Estimates, from a fitted model

Columns: ML-estimated Young's modulus [GPa]; ML-estimated volume per atom [Å³]; ML-estimated bulk modulus [gigapascals]; ML-estimated total thermal conductivity [W m⁻¹ K⁻¹]
Nb0.87V0.13C | 490 10.87 300 31.6
ordered Ta0.5Nb0.5InO4 | 190 11.94 190 3.63
BaHf4Cu3O12 (Im-3) | 240 11.79 180 3.26
Ag2S0.9Se0.1 | 28 19.35 60 0.272
Nd4.02CoMg0.98 | 46 28.2 43 0.76
Ta0.81FeAs0.3Sb0.7 | 220 16.55 160 6.3
Ni0.89Co0.11B | 310 8.13 250 24.7
WYV | 100 19.74 110 10.8
Ni0.76Cu0.24 | 200 11.04 170 143
LaTaWC3 | 320 13.52 210 11.1
ZrPCN | 180 13.40 140 14.6
Zr0.54Fe0.37Ga0.0846Sn0.0054 | 130 17.48 130 5.9
Ti0.4Al0.6N | 380 9.78 220 23.8
Hf3Ti3Nb2N2 | 220 15.99 160 24.0
B2GeN5 | 120 12.43 64 20.8
CaRhH6 | 67 9.23 44 3.34
V2GaC | 280 11.96 190 31.2
Zr4HfC4N (Fm-3m) | 430 12.81 230 28.5
PtB2 | 240 9.63 270 40.7
CPt2Sn | 150 15.23 180 20.3
Ba3Ta3N7 | 150 16.66 120 3.33
Ga0.94Al0.06Fe3N | 330 10.49 230 11.5
Hf2CN | 460 11.98 270 61
Cu0.94Fe0.06 | 140 11.84 140 118